* mercury aluminum oxide (Hg₄Al₂O₇) [P6₃/mmc]: ML-DFT-HSE06 estimated band gap 2.02 eV
* interface of Si₁₋ₓGeₓ (x = 0.84375) with Si₁₋ₓGeₓ (x = 0.40625) (substrate: Si₀.₆₂₅Ge₀.₃₇₅(110)): ML-HSE06 + SOC (remark: this method failed a lab check) electron barrier from the first layer into the second -0.13 eV
* radium silver fluoride (RaAgF₃) [P6̄m2]: ML-PBE0 static permittivity 11.3
* interface of InₓGa₁₋ₓAs (x = 0.4375) with In₀.₆₂₅Al₀.₃₇₅As₀.₄₃₇₅P₀.₅₆₂₅ (substrate: GaAs(001)): ML-HSE06 + SOC (remark: this method failed a lab check) electron barrier from the first layer into the second 0.53 eV
* CoRh on amorphous SiO2: ML-DFT-r2SCAN (remark: a learned potential made the glass; this method failed a lab check) effective work function 4.57 eV
* Mo-Cu-Al compound MoCuAl₂ [P4/mmm]: ML-DFT-r2SCAN energy of formation -0.26 eV per atom
* glassy Si₀.₈₁Al₀.₁₁Y₀.₀₈Ox: ML-DFT-r2SCAN (remark: a learned potential made the glass) formation energy -3.00 eV/atom
* Nb-Cu compound Nb₅Cu [P4/mmm], (001) surface plane: ML-DFT-r2SCAN surface energy 2.13 J/m²
* In0.9375Al0.0625As/In0.1875Al0.8125P on InP(001): ML-HSE06 + SOC (remark: this method failed a lab check) hole barrier from the first layer into the second 0.65 eV
* bismuth copper fluoride (Bi₂CuF₈) [C2/m]: ML-DFT-HSE06 estimated band gap 4.40 eV
* Mn₂Fe₃Sb(AsO₄)₆ [R3]: ML-r2SCAN+U estimated band gap 2.23 eV
* glassy Te₀.₄₁Sb₀.₃₁Se₀.₂₈: ML-r2SCAN+rVV10 (remark: a learned potential made the glass) density 5.58 g/cm³
* Ba-In-Bi compound BaInBi₄ [F4̄3m], (100) surface plane: ML-RPBE work function 3.64 eV
* Fr₃NpScTl₂F₁₂ [Cm]: ML-r2SCAN+U hole mass 48 m_e
* Cl in Al at 400 K: ML-DFT-r2SCAN free energy of segregation to grain boundaries -1.40 eV
* CdTe(110)/YSi interface: ML-r2SCAN with HSE06 band edges (remark: this method failed a lab check) electron barrier -0.03 eV
* Y6Mg5Ge [Cmmm], (111) surface: ML-BEEF-vdW, on RPBE's structures adsorption energy of O by BEEF-vdW -3.35 eV
* Fe₃GeN [Cmcm], (001) surface plane: ML-DFT-r2SCAN surface energy 1.37 J/m²
* interface of AlSb with In₀.₅Al₀.₅As₀.₅P₀.₅ (substrate: InP(001)): ML-HSE06 + SOC (remark: this method failed a lab check) hole barrier from the first layer into the second 0.86 eV
* glassy Te₀.₅Ge₀.₃₂Sb₀.₁₁Mo₀.₀₇: ML-r2SCAN with HSE06's shift (remark: a learned potential made the glass; this method failed a lab check) estimated Tauc gap 0.56 eV
* VN on GaAs(110): ML-DFT-r2SCAN interface energy 1.07 J/m²
* P-3m1 PtSe2(0001) on R-3m RbTbSe2(0001): ML-r2SCAN+rVV10 with HSE06 band edges (remark: this method failed a lab check; 4f levels left out) electron barrier 2.60 eV
* amorphous Zn75Zr25 oxide: ML-r2SCAN+rVV10 (remark: a learned potential made the glass) Young's modulus 101 GPa
* Te₃Zn₂Ga [Cmmm], (131) surface plane: ML-DFT-r2SCAN work function 4.61 eV